Surrogate-model predictions for possibly hypothetical materials.

With ML-r²SCAN, we obtain for GaRh2Sc2 (P4/mbm) an interband ε2 (3 eV) of 15.2.
With ML-r²SCAN, we obtain for CuPt3La4 (Fmm2) an interband ε2 (3 eV) of 12.2.
Calculations on Ta5Cu4Al4 (I4/m) with ML-r²SCAN yield an interband ε2 (3 eV) of 15.2.
Calculations on Sr2CaGeS (P4/mmm) with ML-r²SCAN yield an interband ε2 (3 eV) of 7.9.
With ML-r²SCAN, we obtain for AgRu5Mn4 (P4/mmm) an interband ε2 (3 eV) of 21.8.
With ML-r²SCAN, we obtain for AuNiLa (C2/m) an interband ε2 (3 eV) of 11.9.
Calculations on YNiZn2 (Cmcm) with ML-r²SCAN yield an interband ε2 (3 eV) of 11.7.
Calculations on Ga3Au4HfY2 (P-4m2) with ML-r²SCAN yield an interband ε2 (3 eV) of 11.4.